Estimates for ideal, clean interfaces

gold(110)/indium(101) stack by ML-estimated r²SCAN+rVV10 -> ideal work of separation (W$_{sep}$) 2.1 J m⁻²
P63/mmc Ta2GaC(0001) on Pm-3m CsPbF3(110) by ML-estimated r²SCAN+rVV10 (remark: this method failed a lab check: work of separation) -> ideal work of separation (W$_{sep}$) 1.4 J m⁻²
Fm-3m Ac(111) on Cmcm CaTi2O4(010) by ML-estimated r²SCAN+rVV10 -> ideal work of separation (W$_{sep}$) 2 J m⁻²
Pnma CoB(110) on Pm-3m BaMoO3(100) by ML-estimated r²SCAN+rVV10 -> ideal work of separation (W$_{sep}$) 2.4 J m⁻²
NdCd(110)/strontium indate (001) stack by ML-estimated r²SCAN+rVV10 (remark: this method failed a lab check: work of separation) -> ideal work of separation (W$_{sep}$) 2 J m⁻²
Im-3m Cs(100) on Fm-3m LiF(100) by ML-estimated r²SCAN+rVV10 (remark: this method failed a lab check: work of separation) -> ideal work of separation (W$_{sep}$) 0.2 J m⁻²
thorium(100)/hafnium disilicide (001) stack by ML-estimated r²SCAN+rVV10 -> ideal work of separation (W$_{sep}$) 2.7 J m⁻²
R-3m Sb(0001) on F-43m GaSb(110) by ML-estimated r²SCAN+rVV10 (remark: this method failed a lab check: work of separation) -> ideal work of separation (W$_{sep}$) 0.2 J m⁻²
hafnium disulfide (0001)/yttrium fluorosulfide (0001) stack by ML-estimated r²SCAN+rVV10 -> ideal work of separation (W$_{sep}$) 0.2 J m⁻²
O-terminated PdCoO$_2$(0001) with a tungsten(110) overlayer by ML-estimated r²SCAN+rVV10 (remark: this method has passed no lab check, and failed one on pairs that react) -> separation work 4.3 J m⁻²
aluminum diboride (10$\bar{1}$1)/NbAu$_2$(10$\bar{1}$1) stack by ML-estimated r²SCAN+rVV10 -> ideal work of separation (W$_{sep}$) 2.8 J m⁻²
R-3m CuAlO2(01-12) on P21/c TaON(111) by ML-estimated r²SCAN+rVV10 -> ideal work of separation (W$_{sep}$) 1.4 J m⁻²
Ga$_2$AsP(112) [zincblende (110)]/xenon tetrafluoride (10$\bar{2}$) stack by ML-estimated r²SCAN+rVV10 -> ideal work of separation (W$_{sep}$) 1.9 J m⁻²
niobium diboride (10$\bar{1}$1)/silver(100) stack by ML-estimated r²SCAN+rVV10 -> ideal work of separation (W$_{sep}$) 2.2 J m⁻²
palladium tetrafluoride (110)/La$_4$Ti$_3$O$_{12}$(0001) stack by ML-estimated r²SCAN+rVV10 -> ideal work of separation (W$_{sep}$) 1.4 J m⁻²
rubidium telluride (111)/Ba$_5$Nb$_4$O$_{15}$(0001) stack by ML-estimated r²SCAN+rVV10 -> ideal work of separation (W$_{sep}$) 0.8 J m⁻²
LaRu$_2$(100)/Ru$_2$Si(100) stack by ML-estimated r²SCAN+rVV10 -> ideal work of separation (W$_{sep}$) 4.5 J m⁻²
Zr-terminated strontium zirconate (010) with a platinum(111) overlayer by ML-estimated r²SCAN+rVV10 (remark: this method failed a lab check: a work of adhesion's change between two substrates) -> separation work 1.5 J m⁻²
Fm-3m HfO2(110) on Fm-3m Cs2SnCl6(110) by ML-estimated r²SCAN+rVV10 -> ideal work of separation (W$_{sep}$) 0.4 J m⁻²
ZrNi$_3$(0001)/HfRu(111) stack by ML-estimated r²SCAN+rVV10 -> ideal work of separation (W$_{sep}$) 4.2 J m⁻²
Li(110) on BiOCl(001) (matlockite structure) by ML-estimated r²SCAN+rVV10 (remark: this method failed a lab check: a work of adhesion's change between two substrates) -> separation work 0.9 J m⁻²
LaGa$_2$(0001)/titanium disilicide (001) (Fddd) stack by ML-estimated r²SCAN+rVV10 -> ideal work of separation (W$_{sep}$) 2.7 J m⁻²
Im-3m V(111) on P-3m1 HfS2(0001) by ML-estimated r²SCAN+rVV10 (remark: this method failed a lab check: work of separation) -> ideal work of separation (W$_{sep}$) 2.2 J m⁻²
Pm-3m YAg(110) on Pbcn BiVO4(010) by ML-estimated r²SCAN+rVV10 (remark: this method failed a lab check: work of separation) -> ideal work of separation (W$_{sep}$) 2.3 J m⁻²